# Predictions of a model fitted to DFT (not first-principles results)

Calculations on the In2Ge2O7 (010)/ScTaO4 (010) interface with ML-r2SCAN+rVV10 (remark: this method failed a lab check) yield an ideal work of separation (W_sep) of 1.78 J/m².
With ML-r2SCAN meta-GGA, we obtain for bromine in aluminum at 850 K a free energy of grain boundary segregation of -1.60 eV.
With ML-r2SCAN, quasi-harmonic to first order, we obtain for rhombohedral Pm3Zn2Ag16Hg3Au3 (#166) an average linear CTE at room temperature (r2SCAN) of 19.4 ×10⁻⁶ K⁻¹.
Calculations on the crystalline IrW–amorphous HfO2 interface with ML-r2SCAN meta-GGA (remark: a learned potential made the glass; this method failed a lab check) yield an effective gate work function φm,eff of 4.45 eV.
Calculations on hydrogen in platinum at 900 K with ML-r2SCAN meta-GGA yield a free energy of grain boundary segregation of -0.11 eV.
With ML-r2SCAN meta-GGA, we obtain for the (001) surface plane of monoclinic ZrNi4P16 (#15) a surface energy σ of 0.82 J/m².
Calculations on the Ga0.125In0.875As–AlSb heterointerface on a (001) InP substrate with ML-HSE06+SOC (remark: this method failed a lab check) yield a valence band offset Ev(first layer) − Ev(second layer) of -0.35 eV.
With ML-HSE06, on the structure from r2SCANh, we obtain for trigonal Sc2SeO6 (#150) a HSE06 electronic dielectric constant of 3.91.
With ML-r2SCAN+rVV10, we obtain for I4/mmm Ca4As2O(001) on P6/mmm YSi2(10-11), fit 4 (remark: this method failed a lab check) an ideal work of separation (W_sep) of 0.89 J/m².
Calculations on the Tl3Ca–amorphous HfSiO4 interface with ML-r2SCAN meta-GGA (remark: a learned potential made the glass; this method failed a lab check) yield an effective gate work function φm,eff of 3.71 eV.
Calculations on monoclinic Lu2TeS2 (#10) with ML-HSE06 hybrid DFT yield an electronic part of the relative permittivity (εel) of 6.24.
Calculations on the (100) surface plane of tetragonal Fe8Al (#139) with ML-r2SCAN meta-GGA yield a surface energy σ of 2.33 J/m².
With an ML model of an optimally tuned hybrid with spin-orbit coupling, we obtain for monoclinic ordered K0.5Rb0.5IrSe2 (#14) a predicted band gap of 1.89 eV.
Calculations on triclinic CdSc2Al4TiS12 (#2) with ML-r2SCAN meta-GGA yield an ε(0) of 19.1.
With ML-r2SCAN meta-GGA, we obtain for the Ge–Si exchange defect in monoclinic Ge2Si2O7 (#5) (charge: 0) a formation energy of a pair of neighbouring anti-site defects of 0.91 eV.
With ML-r2SCAN meta-GGA, we obtain for a neutral missing nitrogen atom in rhombohedral Ba2ZnN (#148) (N-rich conditions) an energy of formation of 1.38 eV.